{"compound": "LiZn(110) deposited on Cu(100)", "method": "ML-r²SCAN+rVV10", "remark": "this method failed a lab check", "ideal work of separation [J m-2]": 2.55}
{"compound": "Ca4Ti5O2S12", "space_group": "P6_3", "method": "ML-r2SCAN meta-GGA", "effective mass of holes [m₀]": 1.54}
{"compound": "ZnSnF6(01-12) covered by MgCl2(0001)", "method": "ML-r²SCAN+rVV10 with HSE06 band edges", "barrier height for holes going from the film to the substrate [eV]": 2.85}
{"compound": "Zn2Ni6Sn6Pd3Au", "space_group": "P4mm", "method": "ML-HSE06 hybrid DFT", "predicted E_g [eV]": 0.00}
{"compound": "Al-ended Nb2AlC(0001) with an Os(0001) overlayer", "method": "ML-r²SCAN+rVV10", "remark": "this method failed a lab check", "ideal work of separation [J m-2]": 4.86}
{"compound": "TiSe(10-10) deposited on PdS(101)", "method": "ML-r²SCAN+rVV10", "remark": "this method failed a lab check", "ideal work of separation [J m-2]": 1.55}
{"compound": "Sr in Ir at 400 K", "method": "ML-r2SCAN meta-GGA", "free energy of grain boundary segregation [eV]": -2.28}
{"compound": "ML Bi2Te3/Ru(10-11) interface", "method": "ML-r²SCAN+rVV10 with HSE06 band edges", "remark": "this method failed a lab check", "n-type barrier height [eV]": -0.60}
{"compound": "Ni4SiSb", "space_group": "Pmm2", "method": "ML-r2SCAN meta-GGA", "incompressibility [GPa]": 176}
{"compound": "ordered K0.125Na0.375Li0.5O", "space_group": "P-3m1", "system": "temperature: 300", "method": "ML-r2SCAN meta-GGA", "directionally averaged lattice thermal conductivity κ_l at 300 K for a monoisotopic composition (Peierls–Boltzmann equation, r2SCAN) [W/m-K]": 3.3}
{"compound": "ordered CaMg1.5Zn0.5", "space_group": "R-3m", "method": "ML-r2SCAN meta-GGA", "G [GPa]": 22.0}
{"compound": "Cr2GeO4(311) slab", "space_group": "Fd-3m", "system": "from the bulk band edges", "method": "ML-r²SCAN+U", "ionization potential [eV]": 4.86}
{"compound": "PdS2", "space_group": "P-3m1", "method": "ML-r2SCAN meta-GGA", "formation energy from the elements [eV/atom]": -0.25}
{"compound": "FrAmTe2", "space_group": "R-3m", "method": "ML-HSE06 hybrid DFT", "predicted E_g [eV]": 0.05}
{"compound": "amorphous Al0.57Y0.35Ti0.08Ox", "method": "ML-r²SCAN with HSE06's shift", "remark": "a learned potential made the glass; this method failed a lab check", "predicted optical band gap E_g from the Tauc plot [eV]": 4.54}
{"compound": "Pd(20-21) slab", "space_group": "P6_3/mmc", "method": "ML-r²SCAN+rVV10", "electron work function [eV]": 5.19}